Calculated results with some random noise added

Task: estimate the approximate r2SCAN result for interstitially diffusing Cr, q = +3 in CaF2 (space group Fm-3m) (fluorite-type, unpaired electrons: 3).
Answer: migration energy (in all three dimensions) 1.99 eV

Task: estimate the approximate HSE06 result for the N_O-Y_Hf pair in HfZrO4 (space group Pc) (an ordered alloy) (remark: the host may rearrange around N_O–Y_Hf(+4); N_O–Y_Hf(+4) may not be converged; the host may rearrange around N_O(+5); N_O(+5) may not be converged).
Answer: complex binding energy for total charge +4 0.86 eV

Task: estimate the approximate HSE06 result for N in place of one O atom paired with a H_i interstitial in polar orthorhombic HfO2.
Answer: binding energy at E_F = mid-gap 0.91 eV

Q: What does approximate HSE06 give for substitutional S on the N site next to a vacancy left by a missing N atom in wurtzite AlN?
A: The +1/0 thermodynamic level (from VBM) is 4.44 eV.